Estimated by a model fitted to DFT

When P63/mmc Ru(10-11) on P42/mnm CoF2(101) is calculated with surrogate r²SCAN+rVV10 (remark: this method failed a lab check: work of separation), the ideal work of separation (W_sep) is 1.3 J m⁻². We ran surrogate r²SCAN+rVV10 on Pb(001) on ZrSiO4(100) (zircon structure) (remark: this method failed a lab check: a work of adhesion's change between two substrates) and found that its separation work is 0.4 J m⁻². We ran surrogate r²SCAN+rVV10 on the tetragonal V3B2(201)/tetragonal HfH2(112) interface and found that its ideal work of separation (W_sep) is 3.5 J m⁻². We ran surrogate r²SCAN+rVV10 on Immm Nb3B4(001) on P41212 Ti5Si4(001) and found that its ideal work of separation (W_sep) is 4.3 J m⁻². When the trigonal SiO2(10-10)/orthorhombic FeP2(001) interface is calculated with surrogate r²SCAN+rVV10, the ideal work of separation (W_sep) is 2.8 J m⁻². We ran surrogate r²SCAN+rVV10 on the cubic Pd3Sn(100)/hexagonal Ti2AlC(0001) interface and found that its ideal work of separation (W_sep) is 4.8 J m⁻². We ran surrogate r²SCAN+rVV10 on the β-Mo2N(001)/cubic ScAl3(100) interface and found that its ideal work of separation (W_sep) is 3.8 J m⁻². When the cubic SrTl(111)/tetragonal HfO2(101) interface is calculated with surrogate r²SCAN+rVV10 (remark: this method failed a lab check: work of separation), the ideal work of separation (W_sep) is 1.1 J m⁻². We ran surrogate r²SCAN+rVV10 on Pm-3m ThTe(100) on Pm-3m TmTl(111) and found that its ideal work of separation (W_sep) is 2.4 J m⁻². When Fm-3m Ir2P(100) on Cmc21 Bi2GeO5(100) is calculated with surrogate r²SCAN+rVV10 (remark: this method failed a lab check: work of separation), the ideal work of separation (W_sep) is 2 J m⁻². We ran surrogate r²SCAN+rVV10 on the wurtz-stannite Cu2ZnSiS4(110)/SnSe(100) (Pnma) interface and found that its ideal work of separation (W_sep) is 0.3 J m⁻². We ran surrogate r²SCAN+rVV10 on the hexagonal Ba4Ta2O9(0001)/hexagonal MoTe2(0001) interface and found that its ideal work of separation (W_sep) is 0.3 J m⁻². When the cubic Ge(100)/tetragonal Bi2O2Se(112) interface is calculated with surrogate r²SCAN+rVV10, the ideal work of separation (W_sep) is 0.9 J m⁻². When I4/mcm CuAl2(110) on C2/m BiSe2(100) is calculated with surrogate r²SCAN+rVV10 (remark: this method failed a lab check: work of separation), the ideal work of separation (W_sep) is 1.4 J m⁻². When the monoclinic Ni3Sn4(001)/β′-TaRu(111) interface is calculated with surrogate r²SCAN+rVV10, the ideal work of separation (W_sep) is 3.5 J m⁻². We ran surrogate r²SCAN+rVV10 on the fcc Co(111)/orthorhombic Cu3Sn(100) interface and found that its ideal work of separation (W_sep) is 3.1 J m⁻². When the tetragonal Pd4Se(100)/cubic K2O(111) interface is calculated with surrogate r²SCAN+rVV10 (remark: this method failed a lab check: work of separation), the ideal work of separation (W_sep) is 1.1 J m⁻². We ran surrogate r²SCAN+rVV10 on I4/mcm Cr5B3(112) on I41/amd YSi2(001) and found that its ideal work of separation (W_sep) is 3.6 J m⁻². When the cubic AuZn(110)/tetragonal Ca4As2O(001) interface is calculated with surrogate r²SCAN+rVV10 (remark: this method failed a lab check: work of separation), the ideal work of separation (W_sep) is 1.3 J m⁻². When Ce(001) deposited on MoN(0001) is calculated with surrogate r²SCAN+rVV10 (remark: this method has passed no lab check, and failed one on pairs that react), the separation work is 4.2 J m⁻². When the bcc Mo(100)/cubic Pd3Sn(100) interface is calculated with surrogate r²SCAN+rVV10, the ideal work of separation (W_sep) is 4.3 J m⁻². When the α-V3S(100)/cubic SiC2N4(100) interface is calculated with surrogate r²SCAN+rVV10 (remark: this method failed a lab check: work of separation), the ideal work of separation (W_sep) is 1.8 J m⁻². We ran surrogate r²SCAN+rVV10 on the hexagonal NiSb(0001)/cubic V3Ge(111) interface and found that its ideal work of separation (W_sep) is 4.5 J m⁻². When the hexagonal MgB2(10-11)/hexagonal ZrNi3(0001) interface is calculated with surrogate r²SCAN+rVV10, the ideal work of separation (W_sep) is 3.6 J m⁻². We ran surrogate r²SCAN+rVV10 on the B20 PdGa(111)/trigonal Te(10-10) interface (remark: this method failed a lab check: work of separation) and found that its ideal work of separation (W_sep) is 1.5 J m⁻². When the cubic VH2(110)/bcc Na(110) interface is calculated with surrogate r²SCAN+rVV10, the ideal work of separation (W_sep) is 0.9 J m⁻². When I-4 Cu2ZnSnS4(001) on P4/nmm LiOH(001) is calculated with surrogate r²SCAN+rVV10, the ideal work of separation (W_sep) is 0.5 J m⁻². When Fm-3m Co2FeAl(111) on Pnma MgB4(001) is calculated with surrogate r²SCAN+rVV10 (remark: this method failed a lab check: work of separation), the ideal work of separation (W_sep) is 4.1 J m⁻². When the tetragonal BaO2(001)/tetragonal CuBSe2(101) interface is calculated with surrogate r²SCAN+rVV10, the ideal work of separation (W_sep) is 0.5 J m⁻². When I4/mcm Hf2Ge(112) on P63/mmc V2AlC(0001) is calculated with surrogate r²SCAN+rVV10, the ideal work of separation (W_sep) is 4.1 J m⁻². When the fcc Co(111)/rhombohedral NaInSe2(10-14) interface is calculated with surrogate r²SCAN+rVV10 (remark: this method failed a lab check: work of separation), the ideal work of separation (W_sep) is 1.5 J m⁻². When P63/mmc Zr(10-10) on P-3m1 Ag2F(10-10) is calculated with surrogate r²SCAN+rVV10, the ideal work of separation (W_sep) is 4 J m⁻².